Surrogate-model predictions

Task: estimate the ML-estimated DFT-HSE06 result for Ca replacing Zr neighboring C replacing Zr in monoclinic zirconia in P21/c (remark: shallow levels aren't counted).
Answer: (-4/-2) transition level below the conduction band 0.63 eV

Q: What does estimated DFT-HSE06 give for Si on Al's site next to interstitial C in θ-Al2O3 in C2/m (remark: shallow levels aren't counted)?
A: The (-1/0) acceptor level below the conduction band is 1.98 eV.

Q: What does ML-DFT-HSE06 give for a Si self-interstitial neighboring Ga replacing Si in beta-silicon nitride (remark: shallow levels aren't counted)?
A: The (0/+1) donor level below the conduction band is 2.21 eV.

Task: estimate the ML-DFT-HSE06 result for a Cu interstitial defect neighboring a Ga-site vacancy in wurtzite gallium nitride in P63mc (remark: shallow levels aren't counted).
Answer: (-1/0) acceptor level below the conduction band 1.73 eV

Task: estimate the ML-DFT-HSE06 result for Zn replacing La neighboring Hf replacing La in hexagonal lanthanum oxide in P-3m1 (remark: shallow levels aren't counted).
Answer: (0/+1) donor level below the conduction band 4.54 eV

Q: What does estimated DFT-HSE06 give for Cl on C's site next to interstitial Cl in 4H-SiC in P63mc (remark: shallow levels aren't counted)?
A: The (+2/+4) transition level below the conduction band is 2.56 eV.

Task: estimate the ML-DFT-HSE06 result for Lu on Hf's site next to a vacancy of Hf in HfO2 in Pca21 (remark: shallow levels aren't counted).
Answer: (-5/-3) transition level below the conduction band 3.9 eV

Q: What does ML-predicted DFT-HSE06 give for Sn replacing Zn neighboring Ga replacing Zn in B4 zinc oxide (remark: shallow levels aren't counted)?
A: The (+2/+3) triple donor level below the conduction band is 0.57 eV.